R-3m MgCN2(01-12) on P-3m1 Hf2N2S(0001) / ML-r2SCAN+rVV10 with HSE06 band edges / VBO (film relative to the substrate) -1.35 eV
C$_{2}$H$_{4}$N$_{12}$ (space group P2$_{1}$/c) / ML-DFT (r2SCAN) / electron band mass 10.7 m₀
Sc$_{5}$Se$_{6}$ (space group P-3m1) / ML-r2SCAN+rVV10 / bulk elastic modulus 73 GPa
MoAlAu (space group I4mm) / ML-DFT (r2SCAN) / plasma energy ħω_p 3.77 eV